Approximate values from a learned model.

orthorhombic Nb$_3$Co$_8$Ge$_3$P$_4$N$_4$ [Immm] was studied in ML-r2SCAN, where its energy of cohesion equals 5.11 eV atom⁻¹.